Estimates for ideal, clean interfaces

## SrPd5(0001)/calcium hydride bromide (001) interface
ML-predicted r²SCAN+rVV10 results
remark: this method failed a lab check: work of separation
work of interfacial separation: 0.56 J/m^2

## Fm-3m CaSe(100) on P21/c Bi2O3(010)
ML-predicted r²SCAN+rVV10 results
work of interfacial separation: 0.43 J/m^2

## P63/mmc Mg(10-11) on Fm-3m NbN(100)
ML-predicted r²SCAN+rVV10 results
work of interfacial separation: 1.78 J/m^2

## cobalt(II,III) oxide (110)/strontium pyroniobate (010) interface
ML-predicted r²SCAN+rVV10 results
work of interfacial separation: 1.24 J/m^2

## Pnma SrZrO3(010) on R-3m CuCrO2(1-102)
ML-predicted r²SCAN+rVV10 results
work of interfacial separation: 1.79 J/m^2

## TbHg(111)/Cu3Au(100) interface
ML-predicted r²SCAN+rVV10 results
work of interfacial separation: 2.65 J/m^2

## Pm-3m CoGa(110) on Fm-3m KH(100)
ML-predicted r²SCAN+rVV10 results
remark: this method failed a lab check: work of separation
work of interfacial separation: 0.53 J/m^2

## P6/mmm AlB2(10-12) on Fm-3m RbH(110)
ML-predicted r²SCAN+rVV10 results
remark: this method failed a lab check: work of separation
work of interfacial separation: 0.62 J/m^2

## hafnium(10-10)/dititanium nitride (111) interface
ML-predicted r²SCAN+rVV10 results
work of interfacial separation: 4.21 J/m^2

## V2GaC(0001)/dirhodium phosphide (111) interface
ML-predicted r²SCAN+rVV10 results
work of interfacial separation: 4.23 J/m^2

## hafnium triselenide (001)/barium tungstate (101) interface
ML-predicted r²SCAN+rVV10 results
work of interfacial separation: 0.27 J/m^2

## yttrium dihydride (111)/titanium carbide (100) interface
ML-predicted r²SCAN+rVV10 results
work of interfacial separation: 2.16 J/m^2